Predictions of a model fitted to DFT for real and hypothetical materials:

glassy Na0.64Nb0.29Al0.07Ox by ML-r2SCAN with HSE06's shift (remark: a learned potential made the glass; this method failed a lab check) → predicted band gap energy by the Tauc method 4.62 eV
double perovskite Ca2NiWO6, O vacancy migration, ion charge: -2, path: the easiest by ML-r2SCAN on a learned potential's paths → barrier height for migration 1.38 eV
orthorhombic Bi4Ti3O12 (space group Aea2, no. 41) by ML-r2SCAN+rVV10 → predicted electronic band gap 2.80 eV
glassy In0.73Te0.27Ox by ML-r2SCAN+rVV10 (remark: a learned potential made the glass) → Young modulus 84 GPa
tetragonal Pu3Pa3I10Cl5 (space group P-42_1m, no. 113) by ML-HSE06 hybrid DFT → predicted electronic band gap 0.42 eV
amorphous Al81B19 oxide by ML-r2SCAN+rVV10 (remark: a learned potential made the glass) → Young modulus 143 GPa
monoclinic Y2Sc3Ga4 (space group P2_1/c, no. 14), interstitial Ga diffusion, path: the easiest by ML-r2SCAN on a learned potential's paths → barrier height for migration 0.66 eV
Sr2Zn2O2SeTe (space group P3m1), Te vacancy, in the growth that favours it most by ML-r2SCAN with HSE06 band edges (remark: further charges may be stable) → formation energy with the Fermi level at midgap 1.44 eV
K12NaLi3S8 (space group Pmn21) by ML-r2SCAN meta-GGA → G-modulus 11.7 GPa
Y2Tl2Cu (space group Immm), neutral Y vacancy, Y-rich by ML-r2SCAN meta-GGA → E_f 2.18 eV
Pt (space group Fm-3m), dilute S solute by ML-r2SCAN meta-GGA → dissolution energy from the elemental solute 1.76 eV
amorphous Zn65Ge16Si10Sn9 oxide by ML-r2SCAN meta-GGA (remark: a learned potential made the glass) → DC dielectric constant 11.3
Na2TlGdBr6 (space group R-3), (01-12) surface by ML-r2SCAN meta-GGA → surface energy γ 0.14 J m⁻²
Cu alloyed with Sc (T = 900 K) by ML-r2SCAN meta-GGA → ΔG_seg (bulk → GB) -0.78 eV
ZrSiSe/monolayer ZrNCl contact by ML-r2SCAN+rVV10 with HSE06 band edges (remark: this method failed a lab check) → n-type Schottky barrier 0.37 eV
NiSi2(111)/monolayer Bi2Se3 contact by ML-r2SCAN+rVV10 with HSE06 band edges (remark: this method failed a lab check) → n-type Schottky barrier -0.78 eV
tetragonal MgZn7N8 (space group P4_1, no. 76), native Zn interstitial by ML-HSE06 hybrid DFT (remark: further charges may be stable) → E(+/0) - E_VBM 1.73 eV
Ge(111)/Ba3P4(010) by ML-r2SCAN+rVV10 with HSE06 band edges → valence band offset ΔEv (positive if lower in Ba3P4) 0.50 eV
CaY2TiO6 (space group R3), at 300 K by ML-r2SCAN meta-GGA → isotopically pure lattice thermal conductivity 6.1 W/(m K)
InGaAs2(110)–ZrVSi interface by ML-r2SCAN meta-GGA → interface energy per unit area 0.27 J m⁻²
LaSF(001)/cubic C(100) by ML-r2SCAN+rVV10 with HSE06 band edges → valence band offset ΔEv (positive if lower in C) -1.37 eV
amorphous As18Ga16Si7Te44Se15 by ML-r2SCAN+D3 (remark: a learned potential made the glass) → predicted band gap Eg excluding band-tail states 1.22 eV
orthorhombic Be4ZrN4 (space group Pnma, no. 62) by ML-r2SCAN meta-GGA → αV/3 at 300 K 7.1 10⁻⁶/K
tetragonal ScNbTcIn (space group I-4m2, no. 119) by ML-r2SCAN meta-GGA → compression modulus 143 GPa